Neural-network predictions for possibly hypothetical materials.

According to ML-HSE06 hybrid DFT, the point defect Co_Y in cubic yttrium carbonate (I213) (remark: further charges may be stable) has an ε(0/−) − Ev of 2.1 eV.
At the ML-DD-RSH-CAM level, the point defect V_Ta in cubic ordered Sr3Ta0.5Nb0.5Se4 (F-43m) (remark: further charges may be stable) shows an ε(0/−) − Ev of 1.3 eV.
At the ML-DD-RSH-CAM level, the point defect N_Se in orthorhombic Cu2MgSe4Si (Pmn21) (remark: further charges may be stable) shows an ε(0/−) − Ev of 1.2 eV.
At the ML-DD-RSH-CAM level, a niobium-on-neodymium antisite defect in orthorhombic Nd7YNb8O32 (Pnnm, no. 58) (remark: further charges may be stable; 4f levels left out) shows an ε(0/−) − Ev of 5.5 eV.
According to ML-r2SCAN+rVV10 with HSE06 band edges, the point defect O_Cl in monoclinic CdC4N2H4Cl2 (C2/m) (remark: further charges may be stable) has an ε(0/−) − Ev of 1.7 eV.
At the ML-HSE06 hybrid DFT level, Ga on Hf's site in K2HfO3 (Cmcm) (remark: further charges may be stable) shows an ε(0/−) − Ev of 1.4 eV.
At the ML-HSE06 hybrid DFT level, Fe on Ga's site in Sr3Ga2P4 (C2/c) (remark: further charges may be stable) shows an ε(0/−) − Ev of 0.6 eV.
According to ML-HSE06 hybrid DFT, the point defect Sb_Sn in monoclinic ordered MgSnAs1.5P0.5 (C2) (remark: further charges may be stable) has an ε(0/−) − Ev of 1.6 eV.
At the ML-HSE06 hybrid DFT level, Al on Mg's site in SrMg3TiN4 (I41/a) (remark: further charges may be stable) shows an ε(0/−) − Ev of 3.5 eV.
According to ML-r2SCAN+rVV10 with HSE06 band edges, N on Se's site in WSe2 (P63/mmc) (remark: further charges may be stable) has an ε(0/−) − Ev of 0.3 eV.
At the ML-r2SCAN with HSE06 band edges level, the point defect Al_Si in orthorhombic iron disilicide (remark: further charges may be stable) shows an ε(0/−) − Ev of 0.1 eV.
According to ML-r2SCAN+rVV10 with HSE06 band edges, the point defect F_S in tetragonal Gd10S19 (P42/n) (remark: further charges may be stable) has an ε(0/−) − Ev of 1.2 eV.
At the ML-HSE06 hybrid DFT level, interstitial N in Ge3N4 (P21) (remark: further charges may be stable) shows an ε(0/−) − Ev of 2.7 eV.
According to ML-r2SCAN+rVV10 with HSE06 band edges, O on Br's site in KInBr3 (P-3) (remark: further charges may be stable) has an ε(0/−) − Ev of 1.7 eV.
At the ML-HSE06 hybrid DFT level, the point defect V_O in rhombohedral B6HfNiO18Sr6 (R-3) (remark: further charges may be stable) shows an ε(0/−) − Ev of 5.3 eV.
According to ML-DD-RSH-CAM, the point defect N_O in cubic CoO6Sr2Ta (Fm-3m) (remark: further charges may be stable) has an ε(0/−) − Ev of 2.7 eV.
At the ML-r2SCAN+rVV10 with HSE06 band edges level, H vacancy in Pb(OH)Br (C2/m) (remark: further charges may be stable) shows an ε(0/−) − Ev of 0.7 eV.
According to ML-PBE0, the point defect Zn_Sn in tetragonal tin dioxide (P42/mnm) (remark: further charges may be stable) has an ε(0/−) − Ev of 1.3 eV.
At the ML-HSE06 hybrid DFT level, the point defect V_Hg in monoclinic ordered Hg0.5Zn0.5Se (P21) (remark: further charges may be stable) shows an ε(0/−) − Ev of 0.4 eV.
At the ML-HSE06 hybrid DFT level, the point defect Hf_i in cubic hafnium(IV) nitride (I-43d) (remark: further charges may be stable) shows an ε(0/−) − Ev of 2.2 eV.
According to ML-r2SCAN with HSE06 band edges, Mn on Hf's site in Ba4Hf3O10 (I4/mmm) (remark: further charges may be stable) has an ε(0/−) − Ev of 2.5 eV.
According to ML-r2SCAN with HSE06 band edges, Al on Sc's site in Ba3Sc4O9 (R-3m) (remark: further charges may be stable) has an ε(0/−) − Ev of 4.7 eV.
At the ML-PBE0 level, the point defect Al_C in hexagonal nickel carbodiimide (P63/mmc) (remark: further charges may be stable) shows an ε(0/−) − Ev of 1.2 eV.
At the ML-r2SCAN+rVV10 with HSE06 band edges level, the point defect Li_Zn in tetragonal ordered Mg0.4Cd0.2Zn0.4Te (I-4m2) (remark: further charges may be stable) shows an ε(0/−) − Ev of 0.2 eV.
At the ML-r2SCAN with HSE06 band edges level, the point defect Sc_Hf in monoclinic Cl7HfNa3 (Cm) (remark: further charges may be stable) shows an ε(0/−) − Ev of 1.6 eV.
According to ML-r2SCAN with HSE06 band edges, the point defect N_Te in orthorhombic GeRhTe (Pbca) (remark: further charges may be stable) has an ε(0/−) − Ev of 0.3 eV.
At the ML-r2SCAN with HSE06 band edges level, the point defect O_i in monoclinic nickel(II) pyrophosphate (C2/m) (remark: further charges may be stable) shows an ε(0/−) − Ev of 2.4 eV.
At the ML-HSE06 hybrid DFT level, the point defect C_O in walstromite (BaCa2O9Si3) (remark: further charges may be stable) shows an ε(0/−) − Ev of 3.3 eV.
At the ML-r2SCAN with HSE06 band edges level, Ba on O's site in Ba16RhZr7O32 (P4/mmm) (remark: further charges may be stable) shows an ε(0/−) − Ev of 2.1 eV.
According to ML-HSE06 hybrid DFT, the point defect As_S in monoclinic ordered AgInSe1.5S0.5 (C2) (remark: further charges may be stable) has an ε(0/−) − Ev of 0.8 eV.
According to ML-r2SCAN with HSE06 band edges, the point defect Mg_Ga in tetragonal Ga6NiO12Zn2 (P42/mnm) (remark: further charges may be stable) has an ε(0/−) − Ev of 1.0 eV.
According to ML-r2SCAN meta-GGA, P on Ge's site in GeBr2 (P3221) (remark: further charges may be stable) has an ε(0/−) − Ev of 1.8 eV.